ML-r²SCAN predicts that Na₆TeO₆ (#148) has a width of the widest forbidden frequency range between phonon bands of 41 cm-1.
ML-r²SCAN gives Mn4LuRe2O12 (R-3m) a width of the widest forbidden frequency range between phonon bands of 77 cm-1.
ML-r²SCAN+U+rVV10 gives MoO₅Si (#85) a width of the widest forbidden frequency range between phonon bands of 217 cm-1.
ML-r²SCAN+U predicts that Al₄NiMgO₈ (#160) has a width of the widest forbidden frequency range between phonon bands of 1 cm-1.
ML-r²SCAN predicts that PdHf₅Sb₃ (#193) has a width of the widest forbidden frequency range between phonon bands of 2 cm-1.
ML-r²SCAN predicts that Mg2ScAl3S8 (R-3m) has a width of the widest forbidden frequency range between phonon bands of 0 cm-1.
ML-r²SCAN gives In₄ZnBaO₈ (#160) a width of the widest forbidden frequency range between phonon bands of 17 cm-1.
ML-r²SCAN+rVV10 gives ZrBr₄ (#13) a width of the widest forbidden frequency range between phonon bands of 42 cm-1.